Estimates from a network trained on simulations for materials that may not exist (not simulated directly)

Task: estimate the ML-r²SCAN result for K6CaO4 [P6_3mc].
Answer: εs 8.5

Q: What does ML-r²SCAN give for Ca3OTe2 [C2/c]?
A: The εs is 13.7.